At the ML-r2SCAN meta-GGA level, YAgS2 (P3m1) shows a frequency of the strongest IR mode of 204 cm⁻¹. According to ML-r2SCAN meta-GGA, tetragonal Ba₄HfSn₂O₁₀ (I4/mmm, no. 139) has a frequency of the strongest IR mode of 303 cm⁻¹.